Predictions of a model fitted to DFT for known or invented materials

monoclinic SnHfCa2N4 (No. 12)
functional: ML-HSE06 with spin-orbit coupling where it matters, over all directions
mean electron effective mass: 0.46 m_e

a-Al21.8Si8.5Zr6.7O63
functional: ML-r²SCAN+rVV10
remark: a learned potential made the glass
formation energy: -3.22 eV/atom

orthorhombic lithium metasilicate (No. 36)
functional: ML-r²SCAN
mean lattice thermal conductivity with one isotope of each element at 300 K by the Boltzmann equation in r2SCAN: 13.7 W/(m K)

Ga0.75Al0.25As/Al0.75In0.25P heterostructure, (001) orientation, at the in-plane lattice constant of GaAs
functional: ML-HSE06 + SOC
remark: this method failed a lab check
hole barrier from the first layer into the second: 0.70 eV

a-GeBSe (atomic ratio Ge:B:Se = 32:15:53)
functional: ML-r²SCAN with HSE06's shift
remark: a learned potential made the glass; this method failed a lab check
estimated Tauc gap: 1.36 eV

orthorhombic FeAl2Y4Ca2S12 (No. 36)
functional: ML-r²SCAN
static dielectric constant: 15.3

amorphous Si47Ti28B25 oxide
functional: ML-r²SCAN+rVV10
remark: a learned potential made the glass
Young's modulus: 55 GPa

monoclinic GaCdMgAgSe4 (No. 7), (010) facet
functional: ML-r²SCAN+rVV10
ionization energy: 6.03 eV

Ru(0001) on a Ti2N(110) substrate
functional: ML-r²SCAN+rVV10
remark: this method failed a lab check
work of separation: 4.14 J/m²

trigonal Pd4WCuSe8 (No. 156)
functional: ML-r²SCAN
bulk modulus: 61 GPa

orthorhombic MnNa2N2 (No. 62), Na-on-N antisite defect (NaN)
functional: ML-r²SCAN with HSE06 band edges
remark: further charges may be stable
transition level above valence band (0/-1): 1.29 eV

CaMg2Al2N4 (Cm)
functional: ML-r²SCAN
electronic permittivity: 4.73